{"compound": "Pa4MgAu3 intermetallic", "space_group": "P4/mmm", "method": "ML-r²SCAN", "ΘD [K]": 180}
{"compound": "tantalum pentoxide", "space_group": "Pmmn", "method": "ML-r²SCAN", "ΘD [K]": 404}
{"compound": "TiMo6", "space_group": "R-3m", "method": "ML-r²SCAN", "ΘD [K]": 449}
{"compound": "Pt2Cu2Au intermetallic", "space_group": "Cmmm", "method": "ML-r²SCAN", "ΘD [K]": 251}
{"compound": "Ac4SeSn3Te2Y2", "space_group": "Cmm2", "method": "ML-r²SCAN", "ΘD [K]": 212}
{"compound": "In2Rh2Au3Cu intermetallic", "space_group": "Cm", "method": "ML-r²SCAN", "ΘD [K]": 222}
{"compound": "BaGa6Ni4Si2Ti2", "space_group": "C2", "method": "ML-r²SCAN", "ΘD [K]": 404}
{"compound": "Ti5IrZn4 intermetallic", "space_group": "P4/mmm", "method": "ML-r²SCAN", "ΘD [K]": 357}
{"compound": "CoTa3O8 (cobalt tantalum oxide)", "space_group": "Cm", "method": "ML-r2SCAN+U", "ΘD [K]": 379}
{"compound": "Y3PdAg2Mg3 intermetallic", "space_group": "P-62m", "method": "ML-r²SCAN", "ΘD [K]": 216}
{"compound": "Mo2O36PoSc18", "space_group": "P-3", "method": "ML-r²SCAN", "ΘD [K]": 597}
{"compound": "Li2Mn(PO4)2", "space_group": "P21/c", "method": "ML-r2SCAN+U", "ΘD [K]": 579}
{"compound": "Rb2Pt3ScS6", "space_group": "Fmmm", "method": "ML-r2SCAN+rVV10", "ΘD [K]": 181}
{"compound": "SrAg2PbCl6", "space_group": "R-3", "method": "ML-r2SCAN+rVV10", "ΘD [K]": 156}
{"compound": "P2Pd8Sn", "space_group": "C2/m", "method": "ML-r²SCAN", "ΘD [K]": 266}
{"compound": "BaGe2O38Si7Sr17Zr", "space_group": "P1", "method": "ML-r²SCAN", "ΘD [K]": 446}